Values estimated by a neural network for possibly hypothetical materials:

| crystal | method | remark | formation energy [eV/atom] |
|---|---|---|---|
| non-crystalline SiO2-Ta2O5 (molar ratio 96.4:3.6) | ML-r2SCAN | a learned potential made the glass | -2.9 |
| a-AlSiYOxNy (Al:Si:Y = 63:29:8, O:N = 88:12) | ML-r2SCAN | a learned potential made the glass | -2.9 |
| amorphous Al39La38Si23 oxide | ML-r2SCAN | a learned potential made the glass | -3.3 |
| a-Ta0.19Ge0.39Se0.29S0.13 | ML-r2SCAN+D3 | a learned potential made the glass | -0.5 |
| a-Al0.47Mg0.38Sc0.15O1.31 | ML-r2SCAN | a learned potential made the glass | -3.1 |
| a-Ge0.08As0.14S0.78 | ML-r2SCAN+D3 | a learned potential made the glass | -0.1 |
| a-Ga0.17As0.4Se0.43 | ML-r2SCAN+D3 | a learned potential made the glass | -0.2 |
| a-Ga0.1Si0.23Sb0.59Se0.08 | ML-r2SCAN+D3 | a learned potential made the glass | 0.0 |
| amorphous Sb24As4Se55Te17 | ML-r2SCAN+D3 | a learned potential made the glass | -0.1 |
| amorphous Sb54Mg42Ti4 oxide | ML-r2SCAN | a learned potential made the glass | -2.3 |
| amorphous Ge33As14Si10Se43 | ML-r2SCAN+D3 | a learned potential made the glass | -0.1 |
| a-Ge0.08Si0.5S0.42 | ML-r2SCAN+D3 | a learned potential made the glass | -0.3 |
| glassy Se-Ge-S-Sb (33 at.% Ge, 11 at.% S and 6 at.% Sb, balance Se) | ML-r2SCAN+D3 | a learned potential made the glass | -0.2 |
| a-Si0.29Te0.53S0.18 | ML-r2SCAN+D3 | a learned potential made the glass | -0.1 |
| a-Si0.78Al0.15Ti0.07O1.925 | ML-r2SCAN | a learned potential made the glass | -2.9 |
| a-Sb0.36Se0.54S0.1 | ML-r2SCAN+D3 | a learned potential made the glass | -0.2 |
| a-SiLaAlOxNy (Si:La:Al = 66:30:4, O:N = 69:31) | ML-r2SCAN | a learned potential made the glass | -2.6 |
| a-Sb0.11Se0.32S0.57 | ML-r2SCAN+D3 | a learned potential made the glass | 0.0 |
| a-Si0.16Se0.76S0.08 | ML-r2SCAN+D3 | a learned potential made the glass | -0.2 |
| a-SiYTaOxNy (Si:Y:Ta = 83:14:3, O:N = 68:32) | ML-r2SCAN | a learned potential made the glass | -2.3 |
| a-SiSrTaOxNy (Si:Sr:Ta = 71:19:10, O:N = 89:11) | ML-r2SCAN | a learned potential made the glass | -2.8 |
| a-SiLaAlOxNy (Si:La:Al = 65:25:10, O:N = 79:21) | ML-r2SCAN | a learned potential made the glass | -2.7 |
| a-Ga0.18Ge0.13Te0.13Se0.56 | ML-r2SCAN+D3 | a learned potential made the glass | -0.3 |
| a-Ti0.6Si0.4O2 | ML-r2SCAN | a learned potential made the glass | -2.9 |